Surrogate-model predictions

compound	space group	case	theory	remark	result
alpha-aluminum(III) oxide	-	Be–In defect pair (Be_Al–In_Al)	surrogate HSE06	shallow levels aren't counted	trap depth Ec − Et (-1/-3) 0.08 eV
germanium	-	Zn–vacancy defect pair (Zn_Ge–V_Ge)	ML-estimated HSE06	shallow levels aren't counted	trap depth Ec − Et (-2/-3) 0.11 eV
InGaZnO4	P2/m	Be on Zn's site next to Zr on Ga's site, an ordered alloy	surrogate HSE06	shallow levels aren't counted	trap depth Ec − Et (+2/+1) 2.97 eV
monoclinic HfO2	P21/c	Re on Hf's site next to interstitial Li	ML-HSE06	shallow levels aren't counted	trap depth Ec − Et (+3/+2) 3.31 eV
zinc monoxide	-	Ag–Ca defect pair (Ag_Zn–Ca_Zn)	estimated HSE06	shallow levels aren't counted	trap depth Ec − Et (0/-1) 1.33 eV
magnesium monoxide	-	Sr–vacancy defect pair (Sr_Mg–V_Mg)	estimated HSE06	shallow levels aren't counted	trap depth Ec − Et (+1/0) 6.09 eV
wurtzite GaN	P63mc	Ge on Ga's site next to interstitial K	ML-HSE06	shallow levels aren't counted	trap depth Ec − Et (+2/0) 0.05 eV
zinc-blende InP	F-43m	Hf on In's site next to a vacancy of In	ML-predicted HSE06	shallow levels aren't counted	trap depth Ec − Et (+1/0) 1.09 eV
α-quartz silicon(IV) oxide	P3221	Cu–Be defect pair (Cu_Si–Be_i)	ML-HSE06	shallow levels aren't counted	trap depth Ec − Et (0/-1) 3.59 eV
rutile titanium(IV) oxide	P42/mnm	Fe–Mn defect pair (Fe_Ti–Mn_Ti)	surrogate HSE06	shallow levels aren't counted	trap depth Ec − Et (+2/+1) 2.82 eV
molybdenite (moly disulfide)	P63/mmc	Hf–Ti defect pair (Hf_Mo–Ti_Mo)	ML-predicted HSE06	shallow levels aren't counted	trap depth Ec − Et (-1/-2) 0.93 eV
β-trisilicon tetranitride	-	C–Na defect pair (C_Si–Na_Si)	surrogate HSE06	shallow levels aren't counted	trap depth Ec − Et (-2/-3) 3.01 eV
sinoite (disilicon dinitride oxide)	-	Al–Fe defect pair (Al_Si–Fe_i)	ML-HSE06	shallow levels aren't counted	trap depth Ec − Et (0/-1) 2.29 eV
h-boron nitride	-	Ti–Co defect pair (Ti_B–Co_i)	estimated HSE06	shallow levels aren't counted	trap depth Ec − Et (0/-1) 0.34 eV
C	Fd-3m	Hf on C's site next to interstitial Li	ML-HSE06	shallow levels aren't counted	trap depth Ec − Et (0/-1) 0.94 eV
HfSiO4	I41/amd	W on Hf's site next to a vacancy of O	ML-HSE06	shallow levels aren't counted	trap depth Ec − Et (-3/-4) 0.52 eV
ZrSiO4	I41/amd	Ge on Si's site next to interstitial Ni	ML-HSE06	shallow levels aren't counted	trap depth Ec − Et (+2/+1) 3.98 eV